Approximate values from a learned model for possibly hypothetical materials (not simulated directly)

[ML-r2SCAN] Ca3Zn2Ta2SiO12 (I41/acd): stiffness coefficient c44 = 66.4 GPa
[ML-HSE06+SOC] Si0.375Ge0.5625Sn0.0625/Si0.84375Ge0.15625 on Si(110): estimated band gap of Si0.375Ge0.5625Sn0.0625 = 0.365 eV